Values estimated by a neural network for known or invented materials (not calculations)

According to ML-HSE06 + SOC, the interface of gallium antimonide with Zn0.5Cd0.5Se (substrate: InP(110)) (remark: this method failed a lab check) has an E_c(second layer) - E_c(first layer) of -0.5 eV.
According to ML-HSE06 + SOC, the interface of germanium with In0.125Al0.875As0.4375P0.5625 (substrate: GaAs(001)) (remark: this method failed a lab check) has an E_v(first layer) - E_v(second layer) of 1.3 eV.
According to ML-PBEsol + SOC, Nb3As (space group Pm-3n) has a resistivity ρ at 300 K of 67 μΩ-cm.
According to ML-r²SCAN+rVV10, Ag2GaTeAs23 (space group C2) has an isotropic average of the lattice thermal conductivity tensor at room temperature without isotopic disorder (phonon Boltzmann equation, r2SCAN meta-GGA) of 1.0 W/(m K).
At the ML-r2SCAN level, AuNa2RbO2 (space group Pnnm) shows an elastic shear modulus of 17 GPa.
At the ML-DD-RSH-CAM level, the As_Ga defect in Al2GaAs3 (space group Cc) (remark: further charges may be stable) shows an E(+/0) - E_VBM of 1.1 eV.
At the ML-r²SCAN with HSE06 band edges level, trimolybdenum silicide on a H-terminated diamond(111) substrate (remark: this method failed a lab check) shows an n-type Schottky barrier height of 4.8 eV.
At the ML-r2SCAN level, Zr2Si3Sb (space group Cmcm) shows a predicted energy gap of 0.0 eV.
At the ML-r²SCAN+rVV10 level, BiZnHf2Ti3NbO16 (space group P-4) shows a m_e* of 1.1 m_0.
According to ML-HSE06, GaLiCs2I6 (space group Imm2) has a predicted energy gap of 2.4 eV.
At the ML-r²SCAN, quasi-harmonic to first order level, RhIr8FeCd (space group I4/mmm) shows a mean linear thermal expansion coefficient at room temperature from r2SCAN of 8 ×10⁻⁶ K⁻¹.
According to ML-r²SCAN+rVV10 with HSE06 band edges, iron(110) in contact with beryllium aluminate (100) has an n-type Schottky barrier height of 4.7 eV.
At the ML-r²SCAN+rVV10 level, monolayer tin monosulfide contacted by molybdenum(110) shows a work per unit area to rigidly separate the interface of 3.9 J/m2.
According to ML-r²SCAN+rVV10, CdBaGe2N4 (space group I-4) has an isotropic average of the lattice thermal conductivity tensor at room temperature without isotopic disorder (phonon Boltzmann equation, r2SCAN meta-GGA) of 7 W/(m K).
According to ML-r2SCAN, VCr3N (space group P4/nmm) has an E_form of -0.4 eV atom⁻¹.
According to ML-r²SCAN+rVV10, monolayer GaS on Ag(100) has a work per unit area to rigidly separate the interface of 0.5 J/m2.
At the ML-r²SCAN+rVV10 with HSE06 band edges level, the orthorhombic antimony trisulfide (100)/cubic K2Pt(110) heterointerface, fit 2 shows an E_v(film) - E_v(substrate) of -0.4 eV.
According to ML-r²SCAN+rVV10 with HSE06 band edges, the P_S defect in InBiBa2S5 (space group Cmc2_1) (remark: further charges may be stable) has an E(0/-) - E_VBM of 0.6 eV.
According to ML-r²SCAN+rVV10, 70.8HfO2-24.2Nb2O5-5SiO2 glass (mol%) (remark: a learned potential made the glass) has a material density of 7.0 g/cm^3.
At the ML-r2SCAN level, GaCa6N5 (space group P6_3/mcm) shows an average linear thermal expansivity at room temperature of 11 ×10⁻⁶ K⁻¹.
At the ML-r2SCAN level, CuSi3 (space group P4/mmm) shows a predicted energy gap of 0.0 eV.
At the ML-r²SCAN+rVV10 level, monolayer bismuth oxychloride contacted by Ti3C2Cl2 shows a work per unit area to rigidly separate the interface of 0.2 J/m2.
According to ML-r²SCAN+rVV10, a (1 0 0) slab of In5CaO8 (space group F-43m) has a surface energy per unit area of 0.8 J/m2.
According to ML-r²SCAN with hybrid band edges, amorphous Sc2Zr2O7 on 4H-SiC (remark: a learned potential made the glass; this method failed a lab check) has an electron barrier height of 0.4 eV.